tetragonal LaAsO4 in No. 141, (001) surface, from the bulk band edges; ML-r2SCAN meta-GGA; VBM depth below vacuum: 7.54 eV
Ho2O2Se in P-3m1, (10-10) surface, from the bulk band edges; ML-HSE06 hybrid DFT (remark: 4f levels left out); VBM depth below vacuum: 6.14 eV
orthorhombic NdMg3Mn3AsSe7 in No. 62, (001) surface, from the bulk band edges; ML-HSE06 hybrid DFT (remark: 4f levels left out); VBM depth below vacuum: 5.42 eV
rhombohedral BeF3 in No. 148, (01-12) surface, from the bulk band edges; ML-r2SCAN+U; VBM depth below vacuum: 10.79 eV
orthorhombic antiperovskite Sr3SiO, (100) surface, from the bulk band edges; ML-r2SCAN+rVV10; VBM depth below vacuum: 1.81 eV
orthorhombic Tb5O4F7 in No. 39, (110) surface, from the bulk band edges; ML-HSE06 hybrid DFT (remark: 4f levels left out); VBM depth below vacuum: 7.24 eV
trigonal GdPtSbO6 in No. 163, (10-12) surface, from the bulk band edges; ML-HSE06 hybrid DFT; VBM depth below vacuum: 7.81 eV
monoclinic Sb3O4F in No. 13, (210) surface, from the bulk band edges; ML-r2SCAN meta-GGA; VBM depth below vacuum: 5.95 eV
Pt2TiSe6 in P41212, (101) surface, from the bulk band edges; ML-r2SCAN+rVV10; VBM depth below vacuum: 5.49 eV
triclinic C11H12O5 in No. 1, (012) surface, from the bulk band edges; ML-HSE06 hybrid DFT; VBM depth below vacuum: 6.38 eV
monoclinic NiMnP2O7 in No. 5, (201) surface, from the bulk band edges; ML-HSE06 hybrid DFT; VBM depth below vacuum: 8.28 eV
cubic MgAl2S4 in No. 227, (110) surface, from the bulk band edges; ML-HSE06 hybrid DFT; VBM depth below vacuum: 7.45 eV
triclinic ZnCu(CO3)2 in No. 2, (100) surface, from the bulk band edges; ML-r2SCAN+U; VBM depth below vacuum: 7.15 eV
tetragonal CuZnGaSe3 in No. 122, (211) surface, from the bulk band edges; ML-r2SCAN+rVV10; VBM depth below vacuum: 5.12 eV
MnSnO4 in Cmcm, (150) surface, from the bulk band edges; ML-r2SCAN+U; VBM depth below vacuum: 7.64 eV
MgSc2Cd2In2Te9 in Cc, (100) surface, from the bulk band edges; ML-r2SCAN+rVV10; VBM depth below vacuum: 5.71 eV
Yb2O2(CO3) in Cmcm, (010) surface, from the bulk band edges; ML-HSE06 hybrid DFT; VBM depth below vacuum: 8.04 eV
orthorhombic Ge2Sb2S7 in No. 43, (210) surface, from the bulk band edges; ML-r2SCAN meta-GGA; VBM depth below vacuum: 6.27 eV
Tl5VS5 in Pbcm, (100) surface, from the bulk band edges; ML-r2SCAN meta-GGA; VBM depth below vacuum: 5.08 eV
monoclinic In6SnTe10 in No. 5, (10-1) surface, from the bulk band edges; ML-HSE06 hybrid DFT; VBM depth below vacuum: 5.54 eV
orthorhombic BaCaMgSbP in No. 65, (131) surface, from the bulk band edges; ML-r2SCAN+rVV10; VBM depth below vacuum: 3.44 eV
rhombohedral Mg5SeS4 in No. 160, (11-20) surface, from the bulk band edges; ML-HSE06 hybrid DFT; VBM depth below vacuum: 6.56 eV
NaPdAuF6 in P42nm, (100) surface, from the bulk band edges; ML-r2SCAN meta-GGA; VBM depth below vacuum: 7.51 eV
tetragonal NiPdTeO6 in No. 102, (100) surface, from the bulk band edges; ML-r2SCAN meta-GGA; VBM depth below vacuum: 7.85 eV
orthorhombic Sm3GaO6 in No. 36, (010) surface, from the bulk band edges; ML-HSE06 hybrid DFT (remark: 4f levels left out); VBM depth below vacuum: 7.49 eV
tetragonal Sr2AlCuSF6 in No. 129, (100) surface, from the bulk band edges; ML-r2SCAN meta-GGA; VBM depth below vacuum: 3.82 eV
monoclinic Rb2SnF6 in No. 14, (10-2) surface, from the bulk band edges; ML-r2SCAN+rVV10; VBM depth below vacuum: 8.79 eV
rhombohedral RbGdS2 in No. 166, (10-14) surface, from the bulk band edges; ML-r2SCAN+rVV10; VBM depth below vacuum: 4.87 eV
Ga7Al7BiAs13 in R3, (10-11) surface, from the bulk band edges; ML-r2SCAN meta-GGA; VBM depth below vacuum: 5.11 eV
cubic Ba2SrTeO6 in No. 225, (111) surface, from the bulk band edges; ML-HSE06 hybrid DFT; VBM depth below vacuum: 3.85 eV
Rb2Y2ZrS6 in C2/m, (100) surface, from the bulk band edges; ML-r2SCAN+rVV10; VBM depth below vacuum: 3.76 eV
monoclinic Li3Gd7U2Pd3O21 in No. 12, (11-1) surface, from the bulk band edges; ML-r2SCAN meta-GGA; VBM depth below vacuum: 5.20 eV